monoclinic B15H12FN3O4 (Cc) by ML-r2SCAN+rVV10 => estimated lowest direct bandgap 3.74 eV
orthorhombic ordered KAl0.6In0.4Hg2S4 (I222) by ML-HSE06 => estimated lowest direct bandgap 2.52 eV